Estimated by a model fitted to DFT

compound & symmetry & system & functional & remark & result \\
\hline
molybdenite (MoS2) & P63/mmc & nearest-neighbour pair of Nb on the Mo sublattice and a single Si atom replacing Mo & estimated HSE06 & - & binding energy (positive if they attract) (between neutral defects) 0 eV \\
4H-SiC & - & Ti on Si's site next to Ti on Si's site & ML-estimated HSE06 & - & binding energy, neutral complex from neutral partners 0.11 eV \\
c-silicon & - & substitutional Pt atom adjacent to a vanadium interstitial & ML-HSE & - & binding energy of the complex for (Pt_Si-vanadium_i)^+2 formed from Pt_Si^0 + vanadium_i^+2 (positive means attraction) 0.85 eV \\
monoclinic ZrO2 & - & Cl on O's site next to Sn on Zr's site & surrogate HSE06 & shallow levels aren't counted & charge transition level (+4/+3) below the conduction band minimum 5.2 eV \\
zinc-blende InP & - & Zn_In-Mn_i pair & ML-estimated HSE06 & - & binding energy evaluated at the conduction band's bottom 0.29 eV \\
rutile TiO2 & - & Ga at a site normally held by Ti next to As occupying one Ti site & ML-estimated HSE06 & shallow levels aren't counted & E(0/-2) − E_VBM 2.82 eV \\
polar orthorhombic HfO2 & - & extra F atom between lattice sites adjacent to Na occupying one Hf site & estimated HSE06 & - & binding energy at E_F = the conduction band's bottom 0.21 eV \\
β-Si3N4 & P63/m & substitutional Zr on the Si site and the Ga_N substitutional defect side by side & ML-HSE06 & - & fixed-charge binding energy for Ga_N(+3) + Zr_Si(0) → Ga_N–Zr_Si(+3) 1.53 eV \\
fluorite CaF2 & - & N_F-Y_Ca complex & estimated HSE06 & - & binding energy (positive if they attract) (between neutral defects) 6.23 eV \\
wurtzite GaN & - & Zr substituting for Ga and N at a site normally held by Ga on neighbouring sites & ML-HSE06 & shallow levels aren't counted & transition level above valence band (0/-1) 3.18 eV \\
bixbyite Sc2O3 & - & single Sc vacancy adjacent to one C atom in place of a host O atom & ML-estimated HSE06 & - & binding energy (positive if they attract) (C_O(0) + v_Sc(-3) → C_O–v_Sc(-3)) 0.83 eV \\
fcc Cu & - & H substituting Cu and migrating via a Cu vacancy & estimated r2SCAN & - & migration energy 0.62 eV \\
diamond (C) & - & Be on C's site next to Pd on C's site & ML-predicted HSE06 & - & binding energy associated with Be_C(+1) + Pd_C(+1) → Be_C–Pd_C(+2) 6.05 eV \\
β-Ga$_{2}$O$_{3}$ & - & pair made of a vanadium interstitial and a chlorine dopant on an oxygen site & ML-estimated HSE06 & - & E$_{bind}$ for (Cl$_{\mathrm{O}}$-vanadium$_{\mathrm{i}}$)$^{+}$ from Cl$_{\mathrm{O}}^{+}$ + vanadium$_{\mathrm{i}}^{0}$ (isolated defects minus complex) 0.04 eV \\
α-Al2O3 & - & one Ga atom in place of a host Al atom next to one W atom in place of a host Al atom & estimated HSE06 & shallow levels aren't counted & +1/0 charge-state transition energy above the VBM 5.21 eV \\
quartz-type GeO2 & - & Co interstitial carrying total charge +3 & ML-predicted r2SCAN & - & migration barrier 0.47 eV \\
HfZrO4 & Pc & Zn_Hf-V_Zr complex, an ordered alloy & ML-predicted HSE06 & - & energy lowering upon pairing, Zn_Hf(-2) + v_Zr(-4) → Zn_Hf–v_Zr(-6) -0.77 eV \\
rock-salt MgO & - & Cl interstitial in charge state -1 & surrogate r2SCAN & - & migration barrier 1.48 eV \\
zinc-blende BAs & - & Sn replacing a B atom paired with interstitial B & ML-predicted HSE06 & shallow levels aren't counted & +2/+1 level, VBM-referenced 0.55 eV \\
zinc-blende GaAs & - & Zr atom at an interstitial site [0] & ML-predicted r2SCAN & - & hopping barrier for long-range diffusion 1.72 eV \\
wurtzite ZnO & P63mc & Sn_Zn-Ti_Zn complex & ML-HSE06 & - & pair binding energy for a Fermi level at the conduction band's bottom 0.16 eV \\
orthorhombic Si2N2O & - & sodium atom at an interstitial site beside a molybdenum atom occupying a silicon site & surrogate HSE06 & - & binding energy, neutral complex from neutral partners 2.49 eV \\
hexagonal La2O3 & P-3m1 & P_La-Ta_La pair & ML-predicted HSE06 & shallow levels aren't counted & transition level below conduction band (+2/0) 1.17 eV \\
3C-GaP & - & substitutional Si on the Ga site in the first coordination shell of Nb occupying one Ga site & ML-estimated HSE06 & - & charge-neutral pair binding energy 0.57 eV \\
rutile SnO2 & - & nearest-neighbour configuration of one Ti atom in place of a host Sn atom and the Li-on-Sn substitution & ML-HSE06 & shallow levels aren't counted & +2/+1 thermodynamic level below the CBM 2.58 eV \\
bixbyite Y2O3 & - & substitutional Lu on the Y site immediately neighbouring a single H interstitial & ML-predicted HSE06 & - & binding energy of the pair in charge state +1 0.06 eV \\
crystalline InGaZnO4, with Ga and Zn ordered in rows & - & nearest-neighbour pair of the Sn-on-Zn substitution and Sb at a site normally held by Ga & ML-predicted HSE06 & shallow levels aren't counted & transition level below conduction band (+4/+3) 0.55 eV \\
BeO & - & 0 state of Be-site W with an adjacent Be vacancy, wurtzite & ML-estimated r2SCAN & - & migration barrier 2.87 eV \\
Cu2O & - & +1 state of Al interstitial, cuprite & ML-predicted r2SCAN & - & rate-limiting migration barrier 0.8 eV \\
YF3 & Pnma & Ge interstitial [+2], orthorhombic & estimated r2SCAN & - & migration barrier 1.35 eV \\
bixbyite In2O3 & Ia-3 & nearest-neighbour pair of W occupying one In site and W on the In sublattice & ML-HSE06 & shallow levels aren't counted & +5/+4 level relative to the VBM 1.85 eV \\
diamond-cubic Ge & Fd-3m & Sb_Ge-N_i pair & estimated HSE06 & shallow levels aren't counted & ε(+2/+1) − E_V 0.01 eV \\